Machine-learning estimates, not calculations

surrogate HSE06 predicts that the O–Na complex ($\mathrm{O_{i}}$–$\mathrm{Na_{i}}$) in quartz (silica) [P3$_2$21, No. 154] has an association energy for Fermi energy at mid-gap (isolated defects minus complex) of 1.99 eV. ML-estimated HSE06 predicts that F on O's site next to interstitial Fe in monoclinic HfO2 [P21/c] has an association energy for $\mathrm{F_{O}}$′ + $\mathrm{Fe_{i}}$′′ → ($\mathrm{F_{O}}$–$\mathrm{Fe_{i}}$)′′′ (isolated defects minus complex) of 0.85 eV. estimated HSE06 gives the Li–Ta complex ($\mathrm{Li_{i}}$–$\mathrm{Ta_{Hf}}$) in HZO [Pc, No. 7] (an ordered alloy) an association energy for Fermi energy at mid-gap (isolated defects minus complex) of -0.02 eV. surrogate HSE06 predicts that the O–Fe complex ($\mathrm{O_{i}}$–$\mathrm{Fe_{i}}$) in wurtzite aluminum nitride has an association energy for neutral defects (isolated defects minus complex) of 1.86 eV. ML-HSE06 gives the Fe–Si complex ($\mathrm{Fe_{i}}$–$\mathrm{Si_{Zn}}$) in B4 zinc oxide an association energy for $\mathrm{Si_{Zn}}^{••}$ + $\mathrm{Fe_{i}}^{×}$ → ($\mathrm{Si_{Zn}}$–$\mathrm{Fe_{i}}$)$^{••}$ (isolated defects minus complex) of -0.15 eV. ML-predicted HSE06 predicts that the vacancy–Be complex ($\mathrm{Vac_{Al}}$–$\mathrm{Be_{Al}}$) in alpha-alumina [R-3c, No. 167] has an association energy for $\mathrm{Be_{Al}}$′ + $\mathrm{Vac_{Al}}^{×}$ → ($\mathrm{Be_{Al}}$–$\mathrm{Vac_{Al}}$)′ (isolated defects minus complex) of 0.74 eV. ML-HSE06 predicts that the Te–P complex ($\mathrm{Te_{Si}}$–$\mathrm{P_{C}}$) in 4H-silicon carbide has an association energy for neutral defects (isolated defects minus complex) of 0.5 eV. ML-HSE06 gives the N–P complex ($\mathrm{N_{i}}$–$\mathrm{P_{Ga}}$) in wurtzite gallium nitride an association energy for $\mathrm{P_{Ga}}^{×}$ + $\mathrm{N_{i}}$′ → ($\mathrm{P_{Ga}}$–$\mathrm{N_{i}}$)′ (isolated defects minus complex) of 2.53 eV.